| Compound | Symmetry | Method | Result |
|---|---|---|---|
| PdHfPtGa intermetallic | F-43m | ML-r²SCAN | unscreened free-carrier plasma energy ħω_p 5.03 eV |
| ThIr5(10-10)/Mg(0001) | - | ML-r2SCAN+rVV10 | ΔΦ (film relative to the substrate) 1.49 eV |
| molybdenum cobalt rhenium nitride Mo3Co2ReN | Fd-3m | ML-r²SCAN | magnetic moment 0.451 μB per atom |
| plutonium magnesium copper fluoride PuMgCuF8 | Pnnm | ML-r2SCAN+U | predicted energy gap including spin-orbit interaction 1.55 eV |